Values estimated by a neural network for materials that may not exist

Formula	Theory	Remark	Predicted optical band gap (Tauc) [eV]
amorphous La90B10 oxide	ML-r2SCAN with HSE06's shift	a learned potential made the glass; this method failed a lab check	4.97
amorphous Hf49Ta38Fe13 oxide	ML-r2SCAN with HSE06's shift	a learned potential made the glass; this method failed a lab check	4.62
amorphous Si60Hf40 oxide	ML-r2SCAN with HSE06's shift	a learned potential made the glass; this method failed a lab check	6.13
a-(HfO2)0.832(WO3)0.152(Nb2O5)0.015	ML-r2SCAN with HSE06's shift	a learned potential made the glass; this method failed a lab check	4.18
a-(SiO2)0.53(GeO2)0.389(Al2O3)0.081	ML-r2SCAN with HSE06's shift	a learned potential made the glass; this method failed a lab check	5.45
a-In30Sn12Ge46As12 (at.%)	ML-r2SCAN with HSE06's shift	a learned potential made the glass; this method failed a lab check	0.27
a-(Al2O3)0.59(P2O5)0.41	ML-r2SCAN with HSE06's shift	a learned potential made the glass; this method failed a lab check	6.81
amorphous Ge71B29 oxynitride with 20% N	ML-r2SCAN with HSE06's shift	a learned potential made the glass; this method failed a lab check	4.20
amorphous Zr77Bi15Ti8 oxide	ML-r2SCAN with HSE06's shift	a learned potential made the glass; this method failed a lab check	4.20
a-(Bi2O3)0.57(Nb2O5)0.43	ML-r2SCAN with HSE06's shift	a learned potential made the glass; this method failed a lab check	3.70
amorphous Nb91Sc9 oxide	ML-r2SCAN with HSE06's shift	a learned potential made the glass; this method failed a lab check	4.19
a-In7Sb14Te12Se67 (at.%)	ML-r2SCAN with HSE06's shift	a learned potential made the glass; this method failed a lab check	1.03